These calculated values have been blurred a little, so none is exact.

Checked the approximate DFT-HSE06 pair binding energy for neutral pair from neutral constituents (energy cost of separating the pair) for substitutional zirconium on the hafnium site neighboring an oxygen vacancy in monoclinic hafnium oxide and got about 0.00 eV.
As for substitutional yttrium on the hafnium site neighboring interstitial fluorine in monoclinic hafnium oxide (P2₁/c) (remark: Y_Hf–F_i(0) can rearrange into a lower defect; the host may rearrange around Y_Hf–F_i(0); Y_Hf–F_i can rearrange into a lower defect; the host may rearrange around F_i(0); F_i can rearrange into a lower defect), the pair binding energy for neutral pair from neutral constituents (energy cost of separating the pair) with approximate DFT-HSE06 comes out at about 0.84 eV.
The approximate DFT-HSE06 functional places the pair binding energy for neutral pair from neutral constituents (energy cost of separating the pair) for a substitutional arsenic atom neighboring a substitutional tin atom in diamond cubic silicon (Fd3̄m) at about 0.22 eV.
[approximate DFT-HSE06] The pair binding energy for neutral pair from neutral constituents (energy cost of separating the pair) for substitutional carbon on the oxygen site neighboring interstitial hydrogen in sapphire (alumina) is 5.1 eV.
The pair binding energy for neutral pair from neutral constituents (energy cost of separating the pair) for substitutional magnesium on the zinc site neighboring a native oxygen interstitial in InGaZnO₄ (IGZO) (P2/m, long-range-ordered alloy), according to approximate DFT-HSE06, is about -0.14 eV.
The approximate DFT-HSE06 data give the pair binding energy for neutral pair from neutral constituents (energy cost of separating the pair) for substitutional yttrium on the aluminum site neighboring an oxygen vacancy in α-alumina as 1.43 eV.
For substitutional cadmium on the gallium site neighboring interstitial hydrogen in 3C-gallium phosphide, we find the approximate DFT-HSE06 pair binding energy for neutral pair from neutral constituents (energy cost of separating the pair) to be 2.64 eV.
For substitutional germanium on the yttrium site neighboring substitutional nitrogen on the oxygen site in cubic yttrium oxide (Ia3̄), the pair binding energy for neutral pair from neutral constituents (energy cost of separating the pair) at the approximate DFT-HSE06 level of theory is about 4.0 eV.
At the approximate DFT-HSE06 level, the pair binding energy for neutral pair from neutral constituents (energy cost of separating the pair) for substitutional carbon on the gallium site neighboring substitutional tin on the gallium site in wurtzite gallium nitride (P6₃mc) is about 1.82 eV.
For the pair binding energy for neutral pair from neutral constituents (energy cost of separating the pair) of substitutional aluminum on the zirconium site neighboring substitutional carbon on the oxygen site in monoclinic zirconia (P2₁/c), approximate DFT-HSE06 yields about 3.76 eV.
For substitutional aluminum on the hafnium site neighboring substitutional fluorine on the oxygen site in HfZrO₄ (HZO) (Pc, long-range-ordered alloy), the approximate DFT-HSE06 pair binding energy for neutral pair from neutral constituents (energy cost of separating the pair) is about 5.04 eV.
The approximate DFT-HSE06 pair binding energy for neutral pair from neutral constituents (energy cost of separating the pair) for a substitutional nitrogen atom neighboring interstitial oxygen in c-silicon is 1.1 eV.
Note that the approximate DFT-HSE06 pair binding energy for neutral pair from neutral constituents (energy cost of separating the pair) for Al on Zn's site next to Ga on Zn's site in wurtzite ZnO (P63mc) is about -0.08 eV.
